Q: What does ML-HSE06 on a learned potential's paths give for vacancy-mediated W self-diffusion in Sc11W5O32 [P2, no. 3] (ion charge: 2, path: the easiest)?
A: The migration barrier is 2.80 eV.

Q: What does ML-r²SCAN+rVV10 with HSE06 band edges give for the AlN (11−20)/Hf (0001) interface?
A: The barrier height Φ_Bn is 2.35 eV.

Task: estimate the ML-DFT (r2SCAN) result for Ti8Al4OH3 [P-3m1, no. 164].
Answer: bulk modulus B 131 GPa

Task: estimate the ML-DFT (r2SCAN) result for the (113) surface plane of Pd2Ir5Ga [P4/mmm, no. 123].
Answer: E_vac − E_F 5.19 eV

Task: estimate the ML-r²SCAN+rVV10 result for amorphous Al57Ti26Hf17 oxide (remark: a learned potential made the glass).
Answer: Young's modulus 150 GPa

Task: estimate the ML-hybrid DFT (HSE06) result for As on Se's site in Na2Se [Fm-3m] (remark: further charges may be stable).
Answer: acceptor level (0/-) above E_v 1.88 eV

Q: What does ML-r²SCAN+rVV10 give for AgBi2ScS5 [Pmmm]?
A: The modulus of rigidity is 20.5 GPa.

Q: What does ML-DFT (r2SCAN) give for LiEu2Si3 [C2/m]?
A: The plasma frequency is 1.50 eV.

Task: estimate the ML-DFT (r2SCAN) result for Al7Cu3Ge3S18 [I-4].
Answer: bulk modulus B 51.3 GPa

Task: estimate the ML-r²SCAN+rVV10 with HSE06 band edges result for tetragonal Zr3GeO8 (101) with an orthorhombic YF3 (101) overlayer.
Answer: VBM of YF3 relative to Zr3GeO8 -3.15 eV

Task: estimate the ML-DFT (r2SCAN) result for Na24Ga8O47 [Pm, no. 6].
Answer: modulus of rigidity 26.7 GPa

Task: estimate the ML-r²SCAN+rVV10 result for LaRu4Br16O [Pm, no. 6].
Answer: m_e* 12.8 mₑ

Q: What does ML-r²SCAN+U give for Co/Os site exchange in Ca3CoOsO6 [C2/c, no. 15] (charge: 0)?
A: The close anti-site pair energy is 1.71 eV.

Task: estimate the ML-r²SCAN+D4 result for the (10-13) surface plane of Mo2P [P63/mmc, no. 194].
Answer: surface formation energy 2.42 J/m2

Task: estimate the ML-r²SCAN+rVV10 result for glassy Sn0.47In0.32Zr0.21O1.84 (remark: a learned potential made the glass).
Answer: Young's modulus 123 GPa

Q: What does ML-r²SCAN, quasi-harmonic to first order give for Ba2Ni2Hg [Immm, no. 71]?
A: The mean linear thermal expansion coefficient at 300 K from r2SCAN is 19.5 ppm/K.